These calculated values have been blurred a little, so none is exact

monoclinic HfO2, Cu-Ca pair (Cu_i–Ca_Hf) / approximate HSE06 / pair binding energy for Ca_Hf^-1 + Cu_i^+2 -> (Ca_Hf-Cu_i)^+1 (positive means attraction): 1.41 eV
Si, diffusion of the Bi_Si-Va_Si complex, charge state -1, unpaired electrons: 2 / approximate HSE06 (remark: If the spin changes on the way, to 0 unpaired electrons, the barrier in r2SCAN could be as low as 1.65 eV; If the spin changes on the way, to 0 unpaired electrons, the barrier in HSE06 could be as low as 1.52 eV) / 3D migration energy barrier E_m: 2.14 eV
monoclinic ZrO2, Y-Nb pair (Y_Zr–Nb_Zr) / approximate HSE06 / pair binding energy for Nb_Zr^+1 + Y_Zr^-1 -> (Nb_Zr-Y_Zr)^0 (positive means attraction): 0.42 eV